Machine-learning estimates, not calculations

ML-estimated r²SCAN+rVV10 run on trinickel silicide (100)/Sr3SiO(010) (remark: this method failed a lab check: work of separation) finished: work of separation = 1.64 J/m²
ML-estimated r²SCAN+rVV10 run on I4/mmm ZrAl3(001) on Pm-3m ScPd3(111) finished: work of separation = 3.64 J/m²